Output of a DFT surrogate for real and hypothetical materials (not first-principles results)

[ML-DFT-r2SCAN] Zr3PbC2 [P63/mmc]: orientation-averaged linear expansion coefficient α(300 K) = 7 ppm/K
[ML-DFT-r2SCAN] Ba2MgU3N8 [R3m, rhombohedral]: electron band mass = 11 m_e
[ML-r2SCAN+U] CaNiO2 [C2/c, monoclinic], point defect Va_Ca[0], Ca-rich limit: defect formation energy = 7.7 eV
[ML-DFT-PBEsol] MgZr5N4 [Fddd, orthorhombic], (130) facet: specific surface energy = 1.6 J/m²
[ML-DFT-r2SCAN] CeAlCu7Hg6Pd6 [Cmmm], (150) surface: vacuum work function = 4.2 eV
[ML-r2SCAN+rVV10] C2H8CuMoN2O4 [P2_1/c, monoclinic]: electron band mass = 24 m_e
[ML-r2SCAN+rVV10 with HSE06 band edges] P6/mmm LaCu2(10-11)/F-43m zinc sulfide (110) (remark: this method failed a lab check): Schottky barrier Φ_n = 1.2 eV
[ML-HSE06 with spin–orbit coupling] In0.125Al0.875As0.0625P0.9375/Al0.375Ga0.625As heterojunction on a (001) GaAs0.875P0.125 substrate (remark: this method failed a lab check): conduction band offset ΔE_c (positive if lower in In0.125Al0.875As0.0625P0.9375) = 0.5 eV